Machine-learning estimates, not calculations

Task: estimate the estimated r²SCAN+rVV10 result for a trigonal GeO<sub>2</sub>(10-10)/palmierite-type Ba<sub>3</sub>P<sub>2</sub>O<sub>8</sub>(0001) stack.
Answer: work of separation 0.99 J m-2

Q: What does estimated r²SCAN+rVV10 give for an orthorhombic SnS(100)/rhombohedral MgAl<sub>2</sub>Se<sub>4</sub>(0001) stack?
A: The work of separation is 0.25 J m-2.